These calculated values have been blurred a little, so none is exact.

According to approximate DFT-HSE06, the binding energy of the complex (neutral defects, energy released on pairing) for an aluminum-for-silicon substitution neighboring a boron-for-silicon substitution (Al_Si–B_Si) in alpha-quartz silica (P3221) (remark: the host may rearrange around Al_Si–B_Si(0)) equals about 1.60 eV.
The approximate DFT-HSE06 data give the binding energy of the complex (neutral defects, energy released on pairing) for an indium-for-gallium substitution neighboring hydrogen in an interstitial position (In_Ga–H_i) in gallium nitride as about 0.04 eV.
In the case of a carbon-for-gallium substitution neighboring a carbon-for-gallium substitution (C_Ga–C_Ga) in gallium nitride, the binding energy of the complex (neutral defects, energy released on pairing) from approximate DFT-HSE06 is 1.28 eV.
Property: binding energy of the complex (neutral defects, energy released on pairing); system: an aluminum-for-silicon substitution neighboring a vanadium-for-silicon substitution in 4H-silicon carbide (P63mc); approximate DFT-HSE06 value: about 1.49 eV.
For a fluorine-for-oxygen substitution neighboring an oxygen monovacancy (F_O–V_O) in wurtzite beryllium oxide (P63mc), approximate DFT-HSE06 gives the binding energy of the complex (neutral defects, energy released on pairing) as 1.0 eV.
